Compound  Space group  Theory  Estimated bandgap energy [eV]
GeNb2S5  C2/m, No. 12  ML-r2SCAN+rVV10  0.00
V3SiS6  P63/mcm, No. 193  ML-r²SCAN  0.00
Sr3Pt2P3  Cmcm, No. 63  ML-r²SCAN  0.00
La3SnN  P63/mmc  ML-r2SCANh  0.00